Q: What does ML-HSE06 hybrid DFT give for Mg3ZrAlCoPb [P-4m2]?
A: The predicted band gap is 0.00 eV.

Q: What does ML-r2SCAN meta-GGA give for ordered W0.5Mo0.5N2 [#59]?
A: The electronic permittivity is 14.9.

Q: What does ML-r2SCAN meta-GGA give for VMnIr2 [#225]?
A: The plasma frequency is 4.04 eV.

Task: estimate the ML-r2SCAN meta-GGA result for K7Th4Ti2F31 [R3].
Answer: electron effective mass 48 electron masses

Q: What does ML-r2SCAN+rVV10 give for melt-quenched amorphous (HfO2)0.642(La2O3)0.139(Al2O3)0.073(WO3)0.145 (remark: a learned potential made the glass)?
A: The Young's modulus is 106 GPa.

Q: What does ML-r2SCAN meta-GGA give for Ga16Ni2Ag4Ir8Rh3 [#160]?
A: The plasma frequency is 3.94 eV.

Task: estimate the ML-r2SCAN meta-GGA result for Sc3SnC [Pm-3m].
Answer: phonon-limited resistivity at 300 K 24.8 μΩ cm

Q: What does ML-r2SCAN meta-GGA give for a largely disordered Ag3Ru gate on a-Al2O3, interfacial oxygen 2 nm⁻² (remark: a learned potential made the glass; this method failed a lab check)?
A: The effective work function is 5.14 eV.

Q: What does ML-r2SCAN and r2SCAN+rVV10 give for Y2CuScTe5 [#36]?
A: The static dielectric constant is 23.0.

Q: What does ML-r2SCAN with HSE06 band edges give for a Hf vacancy defect in ordered Hf0.75Ti0.25O2 [#1] (remark: further charges may be stable)?
A: The transition level above valence band (+1/0) is 1.26 eV.

Task: estimate the ML-r2SCAN meta-GGA result for Y2Mg16In(71-2) [#8].
Answer: surface energy 0.84 J/m²

Q: What does ML-DD-r2SCANH give for Ba2C [#225]?
A: The predicted band gap is 0.49 eV.

Task: estimate the ML-HSEsol result for Cu8Be15Ga8AlTe32 [#81].
Answer: formation energy -0.40 eV per atom

Task: estimate the ML-r2SCAN meta-GGA result for Zr11Mo5N15 [#99].
Answer: bulk modulus 273 GPa

Q: What does ML-r2SCAN+rVV10 with HSE06 band edges give for the AgMg (110)/SiC (110) (zinc blende type) interface?
A: The electron barrier is 0.67 eV.

Q: What does ML-r2SCAN meta-GGA give for a dilute Rh impurity in palladium [#225]?
A: The heat of solution from its element is 0.22 eV.

Q: What does ML-r2SCAN with HSE06 band edges give for substitutional Al on the Si site in strontium orthosilicate [#62] (at the allowed chemical potentials that minimize its formation energy) (remark: further charges may be stable)?
A: The formation energy with Fermi level in mid gap is -0.14 eV.

Q: What does ML-r2SCAN+rVV10 give for Ag2ZnSiS4 [#2]?
A: The bulk modulus is 64 GPa.

Task: estimate the ML-r2SCAN meta-GGA result for the (221) surface of Ca3TlN [Pm-3m].
Answer: surface energy 0.85 J/m²

Task: estimate the ML-r2SCAN+rVV10 result for cubic BaF2 (111) grown on loellingite FeAs2 (101) (remark: this method failed a lab check).
Answer: work of separation 0.48 J/m²

Task: estimate the ML-r2SCAN meta-GGA result for LiAgWO4 [#62].
Answer: hole mass 3.15 m_e

Q: What does ML-r2SCAN+rVV10 give for melt-quenched amorphous ZrO2–HfO2 (96 mol% ZrO2, 4 mol% HfO2) (remark: a learned potential made the glass)?
A: The formation energy is -3.67 eV/atom.

Task: estimate the ML-r2SCAN meta-GGA result for Cs3V2S4 [#62].
Answer: electron effective mass 10.6 electron masses

Task: estimate the ML-r2SCAN meta-GGA result for Ta3Pd(321) [#223].
Answer: work function 3.99 eV

Q: What does ML-r2SCAN, quasi-harmonic to first order give for YZrO2N [#73]?
A: The mean linear thermal expansion at 300 K by r2SCAN is 6.1 10⁻⁶/K.

Q: What does ML-HSE06 with spin–orbit coupling give for In0.1875Ga0.8125Sb/In0.5Al0.5As0.3125Sb0.6875 on InP(110) (remark: this method failed a lab check)?
A: The electron barrier from the first layer into the second is 0.07 eV.

Task: estimate the ML-HSE06 hybrid DFT result for Li2ZnGeTe4 [#15].
Answer: predicted band gap 1.12 eV

Task: estimate the ML-r2SCAN meta-GGA result for KSrFeCu2O6 [#15].
Answer: electron effective mass 2.12 electron masses

Q: What does ML-r2SCAN meta-GGA give for a neutral Mo vacancy defect in molybdenum dinitride [#122] (Mo-rich)?
A: The formation energy is 5.43 eV.

Q: What does ML-HSE06 hybrid DFT give for Bi2V6O9 [#12]?
A: The predicted band gap is 0.00 eV.

Q: What does ML-r2SCAN with HSE06 band edges give for ScAu on GaAs(001) (remark: this method failed a lab check)?
A: The electron barrier is 0.32 eV.

Q: What does ML-r2SCAN meta-GGA give for La2Y12Ru9Au6 [I4/mmm]?
A: The shear modulus is 40.7 GPa.